Predictions of a model fitted to DFT for real and hypothetical materials

With ML-r2SCAN meta-GGA, we obtain for Mo$_{2}$HfLi (P4$_{2}$/nbc) a density of 9.4 g/cm3.